# Output of a DFT surrogate for materials that may not exist (not first-principles results)

* AgNiEuGe (space group No. 129): ML-DFT (r2SCAN) ρλ 14.8 ×10⁻¹⁶ Ω m²
* Au$_5$CuSb$_6$ (space group No. 12): ML-DFT (r2SCAN) ρλ 9.6 ×10⁻¹⁶ Ω m²
* BaGa2Si4 (space group Cmc21): ML-DFT (r2SCAN) ρλ 55.8 ×10⁻¹⁶ Ω m²
* Ca$_2$Hf$_2$C$_3$ (space group No. 12): ML-DFT (r2SCAN) ρλ 44.3 ×10⁻¹⁶ Ω m²
* Tl$_2$Co$_2$Y (space group No. 129): ML-DFT (r2SCAN) ρλ 22.2 ×10⁻¹⁶ Ω m²
* Y$_3$Pd$_2$Mg$_4$ (space group No. 12): ML-DFT (r2SCAN) ρλ 19.2 ×10⁻¹⁶ Ω m²
* Bi$_3$Zr$_{12}$Sc (space group No. 47): ML-DFT (r2SCAN) ρλ 19.7 ×10⁻¹⁶ Ω m²
* ScMg$_2$S$_3$ (space group No. 12): ML-DFT (r2SCAN) ρλ 26.0 ×10⁻¹⁶ Ω m²
* Mg5Au2Ga (space group Pbam): ML-DFT (r2SCAN) ρλ 16.2 ×10⁻¹⁶ Ω m²
* Hf4MgNb (space group C2/m): ML-DFT (r2SCAN) ρλ 16.7 ×10⁻¹⁶ Ω m²
* CaCu3Co4O12 (space group Im-3): ML-r2SCAN+U ρλ 35.8 ×10⁻¹⁶ Ω m²
* PtNiCoTa (space group No. 47): ML-DFT (r2SCAN) ρλ 33.3 ×10⁻¹⁶ Ω m²
* BiFe$_4$Sm$_2$NdSb$_{13}$ (space group No. 200): ML-DFT (r2SCAN) ρλ 50.9 ×10⁻¹⁶ Ω m²
* Pd$_3$NbTi$_4$ (space group No. 123): ML-DFT (r2SCAN) ρλ 12.4 ×10⁻¹⁶ Ω m²
* ZnFeNiSc (space group No. 216): ML-DFT (r2SCAN) ρλ 16.7 ×10⁻¹⁶ Ω m²
* NbRuCo2 (space group P4/mmm): ML-DFT (r2SCAN) ρλ 8.8 ×10⁻¹⁶ Ω m²
* CaScIr10 (space group Pmmm): ML-DFT (r2SCAN) ρλ 9.0 ×10⁻¹⁶ Ω m²
* AgIr$_3$Ba$_4$ (space group No. 6): ML-DFT (r2SCAN) ρλ 86 ×10⁻¹⁶ Ω m²
* Rh$_3$MnSc$_4$ (space group No. 123): ML-DFT (r2SCAN) ρλ 17.2 ×10⁻¹⁶ Ω m²
* Nb4HBi2 (space group I4/mmm): ML-DFT (r2SCAN) ρλ 18.8 ×10⁻¹⁶ Ω m²
* ZrLa$_4$As$_5$ (space group No. 44): ML-r2SCAN+rVV10 ρλ 39.9 ×10⁻¹⁶ Ω m²
* RhRu$_2$In$_3$ (space group No. 123): ML-DFT (r2SCAN) ρλ 11.8 ×10⁻¹⁶ Ω m²
* Mn$_4$NiSr (space group No. 63): ML-DFT (r2SCAN) ρλ 26.9 ×10⁻¹⁶ Ω m²
* Cu$_3$Pd$_4$Ti (space group No. 229): ML-DFT (r2SCAN) ρλ 16.6 ×10⁻¹⁶ Ω m²